Calculated results with some random noise added

At the approximate hybrid DFT (HSE06) level, a boron–oxygen defect pair (B_C–O_i) in 4H-carborundum (space group P63mc) shows an E_bind (B_C¹⁻ + O_i⁰ ⇌ (B_C–O_i)¹⁻, isolated defects minus complex) of 0.66 eV.

At the approximate hybrid DFT (HSE06) level, a silicon–hydrogen defect pair (Si_N–H_i) in β-trisilicon tetranitride shows a transition level (2+/0) above E_v of 2.01 eV.

At the approximate hybrid DFT (HSE06) level, a gallium–fluorine defect pair (Ga_Si–F_i) in zinc-blende Si0.5Ge0.5 (space group F-43m) (an ordered alloy) (remark: Ga_Si–F_i can rearrange into a lower defect; F_i can rearrange into a lower defect) shows an E_bind (Ga_Si¹⁻ + F_i¹⁻ ⇌ (Ga_Si–F_i)²⁻, isolated defects minus complex) of -0.25 eV.

At the approximate DFT (r2SCAN) level, Sb_i migration in bixbyite diindium trioxide (charge state +3) (remark: In r2SCAN a form with the displaced host atom further from the guest, or the host further rearranged, lies up to 0.4 eV below the lowest compact form) shows a 3D migration barrier of 1.54 eV.

At the approximate hybrid DFT (HSE06) level, a gallium–germanium defect pair (Ga_Si–Ge_Si) in α-quartz silicon(IV) oxide (space group P3221) shows an E_bind (Ga_Si⁰ + Ge_Si⁰ ⇌ (Ga_Si–Ge_Si)⁰, isolated defects minus complex) of 0.3 eV.

According to approximate hybrid DFT (HSE06), a magnesium–fluorine defect pair (Mg_Zn–F_i) in InGaZnO4 (indium gallium zinc oxide) (space group P2/m) (an ordered alloy) (remark: Mg_Zn–F_i can rearrange into a lower defect; F_i can rearrange into a lower defect) has an E_bind (neutral defects, isolated defects minus complex) of 0.34 eV.

According to approximate hybrid DFT (HSE06), an aluminum–fluorine defect pair (Al_La–F_O) in hexagonal lanthanum sesquioxide (remark: a level of Al_La–F_O(-1) may be missing) has an acceptor ionization energy (0/1-) of 5.4 eV.

According to approximate hybrid DFT (HSE06), C on O's site next to Si on Al's site in alpha-Al2O3 (space group R-3c) has an E_bind (neutral defects, isolated defects minus complex) of 5.41 eV.

According to approximate hybrid DFT (HSE06), a magnesium–titanium defect pair (Mg_Hf–Ti_Hf) in ordered Hf0.5Zr0.5O2 (space group Pc) (an ordered alloy) has a triple acceptor level (2-/3-) below E_c of 2.04 eV.

According to approximate hybrid DFT (HSE06), a silicon–silicon defect pair (Si_Ga–Si_Ga) in wurtzite gallium mononitride has an E_bind (Si_Ga¹⁺ + Si_Ga¹⁺ ⇌ (Si_Ga–Si_Ga)²⁺, isolated defects minus complex) of -0.4 eV.

At the approximate hybrid DFT (HSE06) level, Mn_i migration in diamond-cubic carbon (charge state 0, unpaired electrons: 1) (remark: If the spin changes on the way, to 3 unpaired electrons, the barrier in r2SCAN could be as low as 1.38 eV; If the spin changes on the way, to 3 unpaired electrons, the barrier in HSE06 could be as low as 0.82 eV) shows a 3D migration barrier of 1.21 eV.

According to approximate hybrid DFT (HSE06), Fe_i migration in wurtzite aluminium nitride (charge state 0, unpaired electrons: 2) (remark: 2 of the search's elastic bands or relaxations gave no result, which could hide a lower path) has a migration energy for two-dimensional diffusion in the (0 0 1) plane of 1.16 eV.